At the ML-r2SCAN level, NiO4V2 [C2/m] shows a predicted Eg of 0.31 eV.

According to ML-r2SCAN, Be4La6O17Zn4 [P1] has a total (electronic + ionic) dielectric constant of 24.7.

At the ML-r2SCAN level, a (2 0 1) slab of Hf3N4Nb [Cmmm] shows an E_vac − EF of 2.25 eV.

At the ML-HSE06 with spin–orbit coupling level, the interface of Ge0.40625Si0.59375 with Ge0.9375Si0.0625, (001) orientation, at the in-plane lattice constant of Si0.75Ge0.25 (remark: this method failed a lab check) shows a hole barrier from Si0.59375Ge0.40625 into Si0.0625Ge0.9375 of -0.57 eV.

According to ML-DD-RSH-CAM, a nitrogen atom occupying an oxygen lattice site (N(O)) in Ba2LaO6Sb [R-3] (remark: further charges may be stable) has a transition level ε(0/−1) measured from the VBM of 3.40 eV.

At the ML-r²SCAN+U level, Bi2FeLi3O6 [P-1] shows a conduction-band effective mass of 4.1 m0.

According to ML-r2SCAN, CrNi12Al3 [P4/mmm] has an elastic shear modulus of 104 GPa.

At the ML-r²SCAN with HSE06 band edges level, Co on W's site in WMnO4 [P21/c] (in the growth that favours it most) (remark: further charges may be stable) shows a ΔHf (EF = E_VBM + Eg/2) of 1.92 eV.

According to ML-r2SCAN, Ag3F7Ge [Cm] has an ε_inf of 2.90.

At the ML-r²SCAN+rVV10 level, Hf0.79Si0.15Al0.06O1.97 glass (remark: a learned potential made the glass) shows a Young modulus of 136 GPa.

At the ML-r²SCAN+U level, Ir2K4O9Rb2 [P42cm] shows an elastic shear modulus of 13.6 GPa.

At the ML-r2SCAN level, Ba3Ca3Mo2N8 [R-3] shows an effective mass (holes) of 5.9 m0.